Surrogate-model predictions

surrogate r2SCAN run on bixbyite Y2O3, vacancy-mediated As_O (V_O partner) carrying total charge -1 finished: migration enthalpy = 2.79 eV
ML-predicted r2SCAN run on SiO2 [P3221], As(O) diffusing via V(O) [+1], α-quartz finished: migration enthalpy = 3.99 eV
estimated HSE06 run on AlAs [F-43m], +2 state of interstitial Nb, zinc-blende finished: migration energy = 2.01 eV
estimated HSE06 run on SiC, diffusing As interstitials carrying total charge +1, 4H finished: long-range migration barrier = 2.31 eV